Predictions of a model fitted to DFT for known or invented materials:

[ML-r2SCAN with HSE06 band edges] ZrGa₂/GaN(0001) interface (remark: this method failed a lab check): electron barrier height = 0.68 eV
[ML-r2SCAN with HSE06 band edges] Zr2Cu on diamond(001) (remark: this method failed a lab check): electron barrier height = 4.05 eV
[ML-r2SCAN with HSE06 band edges] PdTe on GaN(0001) (remark: this method failed a lab check): electron barrier height = 0.58 eV
[ML-r2SCAN with HSE06 band edges] Ni2B on CdTe(110) (remark: this method failed a lab check): electron barrier height = 0.05 eV
[ML-r2SCAN with HSE06 band edges] YCu₅/Si(110) interface (remark: this method failed a lab check): electron barrier height = 0.41 eV
[ML-r2SCAN with HSE06 band edges] YAu on ZnO(0001) (remark: this method failed a lab check): electron barrier height = -0.50 eV
[ML-r2SCAN with HSE06 band edges] HfPd₃/AlGaN₂(101̄0) interface (remark: this method failed a lab check): electron barrier height = 1.83 eV
[ML-r2SCAN with HSE06 band edges] NbCr₂/ZnSe(001) interface (remark: this method failed a lab check): electron barrier height = 1.16 eV
[ML-r2SCAN with HSE06 band edges] ScIr₂/Si(001) interface (remark: this method failed a lab check): electron barrier height = 0.48 eV
[ML-r2SCAN with HSE06 band edges] VNi2 on ZnO(000-1) (remark: this method failed a lab check): electron barrier height = 0.14 eV
[ML-r2SCAN with HSE06 band edges] Sc₅Si₃/ZnO(101̄0) interface (remark: this method failed a lab check): electron barrier height = -0.25 eV
[ML-r2SCAN with HSE06 band edges] PdGa₅/CdZnTe₂(110) interface (remark: this method failed a lab check): electron barrier height = 0.62 eV
[ML-r2SCAN with HSE06 band edges] ZrGe/AlGaSb₂(110) interface (remark: this method failed a lab check): electron barrier height = 0.38 eV
[ML-r2SCAN with HSE06 band edges] Mg2Cu on GaN(10-10) (remark: this method failed a lab check): electron barrier height = 1.31 eV
[ML-r2SCAN with HSE06 band edges] ZrNi2Si2 on diamond(111) (remark: this method failed a lab check): electron barrier height = 4.26 eV
[ML-r2SCAN with HSE06 band edges] LaPt₅/Si(111) interface (remark: this method failed a lab check): electron barrier height = 0.68 eV
[ML-r2SCAN with HSE06 band edges] TaRu/SiGe(110) interface (remark: this method failed a lab check): electron barrier height = 0.73 eV
[ML-r2SCAN with HSE06 band edges] ScSe/ZnO(0001̄) interface (remark: this method failed a lab check): electron barrier height = 0.12 eV
[ML-r2SCAN with HSE06 band edges] RhPb on H-terminated diamond(001) (remark: this method failed a lab check): electron barrier height = 4.91 eV
[ML-r2SCAN with HSE06 band edges] Hf4CuSi4 on CdSe(0001) (remark: this method failed a lab check): electron barrier height = -0.50 eV
[ML-r2SCAN with HSE06 band edges] LaCu₂/InAs(110) interface (remark: this method failed a lab check): electron barrier height = -0.55 eV
[ML-r2SCAN with HSE06 band edges] YNi₃/Si(110) interface, with interfacial Ir (remark: this method failed a lab check): electron barrier height = 0.51 eV
[ML-r2SCAN with HSE06 band edges] HfGe₂/β-Ga₂O₃(001) interface (remark: this method failed a lab check): electron barrier height = -0.04 eV
[ML-r2SCAN with HSE06 band edges] Nb₂Se₃/Si(111) interface (remark: this method failed a lab check): electron barrier height = 0.44 eV